Surrogate-model predictions

Compound	Method	Remark	Work of separation [J/m²]
Pm-3m NiAl(110) on P63mc MoN(11-20)	estimated r2SCAN+rVV10	-	2.9
Fm-3m Yb(100) on R-3 SbI3(10-11)	estimated r2SCAN+rVV10	this method failed a lab check: work of separation	1.7
film of PtGe2(110) [Pnnm] on TiGe2(111) [Fddd]	estimated r2SCAN+rVV10	-	1.6
film of C(110) [Fd-3m] on BaZrO3(110) [Pm-3m]	estimated r2SCAN+rVV10	-	2.1